largely disordered Pt3Mg on top of Al2O3 by ML-r2SCAN meta-GGA (remark: a learned potential made the glass; this method failed a lab check) -> effective metal work function 4.77 eV
largely disordered V3Mo on amorphous Al2O3 with 7 O/nm² between them by ML-r2SCAN meta-GGA (remark: a learned potential made the glass; this method failed a lab check) -> effective metal work function 4.32 eV
crystalline Hf3TiC4 on top of ZrO2 by ML-r2SCAN meta-GGA (remark: a learned potential made the glass; this method failed a lab check) -> effective metal work function 4.57 eV
CaLa on top of Al2O3, with 2 interfacial O atoms per nm² by ML-r2SCAN meta-GGA (remark: a learned potential made the glass; this method failed a lab check) -> effective metal work function 3.25 eV
crystalline Re3Cr on amorphous ZrO2 with 7 O/nm² between them by ML-r2SCAN meta-GGA (remark: a learned potential made the glass; this method failed a lab check) -> effective metal work function 4.72 eV
crystalline HfNb on amorphous ZrO2 with 4.5 O/nm² between them by ML-r2SCAN meta-GGA (remark: a learned potential made the glass; this method failed a lab check) -> effective metal work function 3.57 eV
crystalline W3Au on amorphous SiO2 by ML-r2SCAN meta-GGA (remark: a learned potential made the glass; this method failed a lab check) -> effective metal work function 4.51 eV
Hf3Lu on top of SiO2 by ML-r2SCAN meta-GGA (remark: a learned potential made the glass; this method failed a lab check) -> effective metal work function 3.48 eV